Surrogate-model predictions

compound	symmetry	system	theory	remark	result
SiC	F-43m	F migration by the interstitial mechanism, 3C, charge +1	ML-estimated DFT (r2SCAN)	-	migration barrier 2.31 eV
θ-aluminum(III) oxide	-	vacancy-assisted diffusion of substitutional As on O sites, charge state -1	ML-hybrid DFT (HSE06)	-	migration barrier 4.34 eV
polar orthorhombic hafnium(IV) oxide	Pca21, No. 29	Na–Sc complex (Na_i–Sc_Hf)	ML-hybrid DFT (HSE06)	shallow levels aren't counted	(0/+) donor level above the valence band 0.5 eV
wurtzite GaN	P63mc	Cd on Ga's site next to Mo on Ga's site	ML-estimated hybrid DFT (HSE06)	shallow levels aren't counted	(0/+) donor level above the valence band 2.01 eV